Crystal & Theory & Remark & Predicted Tauc gap [eV] \\
\hline
amorphous Si73P21Ni6 oxide & ML-r2SCAN with HSE06's shift & a learned potential made the glass; this method failed a lab check & 6.2 \\